Predictions of a model fitted to DFT for known or invented materials (not simulated directly)

formula	space group	system	functional	remark	transition level above valence band (0/-1) [eV]
SnCdAsP	I2_12_12_1, no. 24	Ho_{Cd}	ML-HSE	further charges may be stable; 4f levels left out	1.0
NbLaCa2O6	R3, no. 146	Rh_{Nb}	ML-r2SCAN with HSE06 band edges	further charges may be stable	1.9